Surrogate-model predictions

P212121 BeO2H2(101) on P-3m1 Mg3Sb2(10-11) by surrogate r2SCAN+rVV10 → ideal work of separation 0.62 J/m^2
Pm-3m ScPt(110) on Pnnm InS(010) by surrogate r2SCAN+rVV10 (remark: this method failed a lab check: work of separation) → ideal work of separation 2.04 J/m^2
film of Mo3Ge (111) on Ca2GeO4 (101) by surrogate r2SCAN+rVV10 (remark: this method failed a lab check: work of separation) → ideal work of separation 1.53 J/m^2
film of Pd2Ge (10-10) on TaON (111) by surrogate r2SCAN+rVV10 (remark: this method failed a lab check: work of separation) → ideal work of separation 1.56 J/m^2
Os(0001) on Sr-ended SrMoO3(001) (cubic perovskite structure) by surrogate r2SCAN+rVV10 (remark: this method has passed no lab check, and failed one on pairs that react) → ideal work of separation 1.44 J/m^2
film of PdCu3 (100) on CuS2 (100) by surrogate r2SCAN+rVV10 → ideal work of separation 1.93 J/m^2
P3121 GaPO4(10-10) on P63/mmc CuAlO2(11-20) by surrogate r2SCAN+rVV10 → ideal work of separation 0.94 J/m^2
P63/mmc Ti2GaN(0001) on P42/mmc PtS(101) by surrogate r2SCAN+rVV10 (remark: this method failed a lab check: work of separation) → ideal work of separation 4 J/m^2
film of Nb2AlC (0001) on FeRh (110) by surrogate r2SCAN+rVV10 → ideal work of separation 4.73 J/m^2
film of MoB (001) on Tl (0001) by surrogate r2SCAN+rVV10 → ideal work of separation 1.69 J/m^2
film of HoTl (100) on WO3 (001) by surrogate r2SCAN+rVV10 (remark: this method failed a lab check: work of separation) → ideal work of separation 3.87 J/m^2
film of ZnAs (100) on ferroelectric orthorhombic ZrO2 (100) by surrogate r2SCAN+rVV10 → ideal work of separation 0.68 J/m^2
film of HfMo2 (100) on SrZrN2 (10-14) by surrogate r2SCAN+rVV10 (remark: this method failed a lab check: work of separation) → ideal work of separation 1.97 J/m^2
P63/mcm Hf5Si3(10-10) on Cc Cu2SiSe3(010) by surrogate r2SCAN+rVV10 (remark: this method failed a lab check: work of separation) → ideal work of separation 2.87 J/m^2
film of Zn (0001) on hexagonal Co (0001) by surrogate r2SCAN+rVV10 → ideal work of separation 2.86 J/m^2
film of TaMoN (001) on Sm (0001) by surrogate r2SCAN+rVV10 → ideal work of separation 2.39 J/m^2
film of LaBi (100) on ScPd3 (110) by surrogate r2SCAN+rVV10 → ideal work of separation 2.18 J/m^2
film of Cs2P3 (001) on GaF3 (01-12) by surrogate r2SCAN+rVV10 → ideal work of separation 0.64 J/m^2
film of InGaSb2 (001) [zincblende (100)] on CuAlTe2 (001) by surrogate r2SCAN+rVV10 → ideal work of separation 1.07 J/m^2
film of SrSn (010) on Mo3Si (110) by surrogate r2SCAN+rVV10 → ideal work of separation 1.79 J/m^2
film of Ni3Se2 (01-12) on RuO2 (101) by surrogate r2SCAN+rVV10 → ideal work of separation 1.03 J/m^2
film of Ru5Si3 (010) on ZrGe (001) by surrogate r2SCAN+rVV10 → ideal work of separation 3.32 J/m^2
film of TiSi2 (111) (Fddd) on Mo3Ge (100) by surrogate r2SCAN+rVV10 → ideal work of separation 4.16 J/m^2
R-3m Sb(01-15) on R-3m RbLaO2(0001) by surrogate r2SCAN+rVV10 (remark: this method failed a lab check: work of separation) → ideal work of separation 0.31 J/m^2
Au(111) on HfO2(111) (baddeleyite structure) by surrogate r2SCAN+rVV10 (remark: this method failed a lab check: a work of adhesion's change between two substrates) → ideal work of separation 0.68 J/m^2
film of W2B (101) on In (101) by surrogate r2SCAN+rVV10 → ideal work of separation 2.84 J/m^2
film of YSe (100) on YZn (100) by surrogate r2SCAN+rVV10 → ideal work of separation 1.34 J/m^2
film of GaAs (111)A on ThO2 (111) by surrogate r2SCAN+rVV10 → ideal work of separation 1.2 J/m^2
Pb (111) on a CuAl2-type Ta2Si (101) substrate by surrogate r2SCAN+rVV10 (remark: this method has passed no lab check, and failed one on pairs that react) → ideal work of separation 1.88 J/m^2
K(110) on HfGeO4(112) (scheelite structure) by surrogate r2SCAN+rVV10 (remark: this method failed a lab check: a work of adhesion's change between two substrates) → ideal work of separation 1.37 J/m^2
CoAl (110) on a MnP-type IrSi (011) substrate by surrogate r2SCAN+rVV10 (remark: this method has passed no lab check, and failed one on pairs that react) → ideal work of separation 3.43 J/m^2
film of Ag (100) on MgTe (10-10) by surrogate r2SCAN+rVV10 (remark: this method failed a lab check: work of separation) → ideal work of separation 0.87 J/m^2